# Neural-network predictions for possibly hypothetical materials (not first-principles results)

[an ML model of the study of adsorption in HSE06 (starting from r2SCAN's structures)] LiAu6Pt in Fm-3m, (111) surface: adsorption energy of S by HSE06 = -0.7 eV
[ML-DFT (r2SCAN)] BaZr₅Zn₄Sb₂As in P3̄m1, (101̄1) face: work function = 3.4 eV
[ML-r2SCAN+U] FeGa₂TiO₆ in C2/c: mean electron mass = 3 m_e
[ML-r2SCAN+rVV10] amorphous Ge₇B₇C₅₀H₃₆ (ρ = 2.623 g/cm³) (remark: a learned potential made the glass): formation energy = 0.3 eV/atom
[ML-DFT (r2SCAN)] RbFeS2 in C2/c (remark: without LO-TO splitting): top optical phonon = 390 cm-1
[ML-DFT (r2SCAN)] Ti₂Si₂TeP in P4mm: plasma frequency = 3.6 eV
[ML-DFT (r2SCAN)] Ce₆Cr₂₃ in Fm3̄m, Ce–Cr exchange defect, charge: 0: energy to exchange two nearby atoms = 1.4 eV
[ML-r2SCAN+rVV10] SrSi₄Se₃ in Cmc2₁: mean lattice thermal conductivity with one isotope of each element at 300 K by the Boltzmann equation in r2SCAN = 2.1 W/(m K)
[ML-DFT (r2SCAN)] a-HfSiO₄/Bi₃Ir interface (remark: a learned potential made the glass): unrelaxed work of separation = 0.1 J/m²
[ML-DFT (r2SCAN)] MgAg₂Sb₃ in P6/mmm: predicted band gap = 0.0 eV
[ML-r2SCAN+rVV10] amorphous Si₃B₁₃C₈₄ (ρ = 2.945 g/cm³) (remark: a learned potential made the glass): Young's modulus = 557 GPa
[ML-hybrid DFT (HSE06)] MnMoF6 in R-3, (0001) surface, from the bulk band edges: ionization energy = 8.0 eV